Surrogate-model predictions for materials that may not exist (not calculations):

- HgBeTe2 [Pna21], at 300 K: ML-r2SCAN+rVV10 median mean free path Λ of thermal energy carriers 93 nm
- AgInO(SeO4) [C2/c]: ML-r2SCAN electron effective mass along [001] 0.3 m_0
- Nb(100)/GaSb(110) Schottky contact: ML-r2SCAN+rVV10 with HSE06 band edges (remark: this method failed a lab check) hole barrier height 0.1 eV
- Sb14H12FN5 [P-1]: ML-r2SCAN+rVV10 shifted to the HSE06 gap static electronic birefringence 0.6
- Zn4SbSe2Br [I-42m]: ML-r2SCAN shifted to the HSE06 gap birefringence (λ = 589 nm) 0.06
- zirconium diphosphide [Pnma]: ML-r2SCAN stiffness matrix element C66 94 GPa
- GaCd2AgS4 [I-42m], H at an interstitial site (H_i), under the most favorable growth conditions for the defect: ML-r2SCAN with HSE06 band edges (remark: further charges may be stable) defect formation energy of the +1 charge state for EF at the valence band edge 0.1 eV
- Cs3Al3Si7Se8 [F-43m]: ML-r2SCAN r2SCAN-calculated gap in the absence of spin-orbit effects 1.5 eV
- C2H12Br6N6Zr [P-1]: ML-r2SCAN+rVV10 VB1–VB2 splitting 0.02 eV
- Fe2Zn6Ba [P4/mmm]: ML-r2SCAN free-carrier plasma energy without interband screening 3.8 eV
- CuTl6Sc2CsS7 [P-1]: ML-r2SCAN shifted to the HSE06 gap lowest photon energy with direct absorption coefficient α_dir ≥ 1 μm⁻¹ 2.2 eV
- Y6As5Cu [Immm]: ML-r2SCAN absorptive part of the interband relative permittivity at 5 eV 9
- Ni2CuAtO6 [P2_1/c]: ML-r2SCAN+U cell volume per atom 11 Å^3/atom
- lithium aluminum oxide [R-3m], at T = 300 K: ML-r2SCAN percentage of the inverse lifetime of heat-carrying phonons due to four-phonon collisions 12
- Dy(10-11)/TiSb2(112): ML-r2SCAN+rVV10 contact potential difference Φ(Dy) − Φ(TiSb2) -1.3 eV
- Y4ZnP [I422]: ML-r2SCAN stiffness matrix element C33 104 GPa